Estimates for ideal, clean interfaces

ML-r²SCAN+rVV10 predicts that LaTe(100) on SrSe(100) (remark: this method failed a lab check: work of separation) has a work of separation per unit area of 1 J m-2. ML-r²SCAN+rVV10 predicts that Ti₅Si₄(100) on TlErS₂(0001) (remark: this method failed a lab check: work of separation) has a work of separation per unit area of 1.1 J m-2. ML-r²SCAN+rVV10 gives the Ag(001)/Mg-terminated MgB₂(0001) interface (remark: this method has passed no lab check, and failed one on pairs that react) an interface separation energy of 2.3 J m-2. ML-r²SCAN+rVV10 gives ZnGeAs₂(100) on BaCu₂O₂(001) a work of separation per unit area of 1.5 J m-2. ML-r²SCAN+rVV10 gives As(0001) on SrAg₅(0001) a work of separation per unit area of 1 J m-2. ML-r²SCAN+rVV10 gives cubic PbTiO₃(100) on cubic GeTe(100) a work of separation per unit area of 0.7 J m-2. ML-r²SCAN+rVV10 predicts that YIr₂(110) on Rb₂S(110) (remark: this method failed a lab check: work of separation) has a work of separation per unit area of 1.3 J m-2. ML-r²SCAN+rVV10 gives CuGaS₂(110) on HfPdSn(110) a work of separation per unit area of 1.7 J m-2.